Estimates for ideal, clean interfaces

| compound | functional | remark | interface separation energy [J/m2] |
|---|---|---|---|
| hexagonal Nb3Se4 (11-20) deposited on tetragonal ZrH2 (101) | ML-r2SCAN+rVV10 | - | 1.13 |
| cubic Mo3Si (110) deposited on cubic TiNiSn (110) | ML-r2SCAN+rVV10 | this method failed a lab check: work of separation | 3.75 |
| orthorhombic Ru2Si (010) deposited on cubic LaRu2 (100) | ML-r2SCAN+rVV10 | - | 3.78 |
| cubic CoGa (111) deposited on hexagonal Ta5N6 (0001) | ML-r2SCAN+rVV10 | - | 3.23 |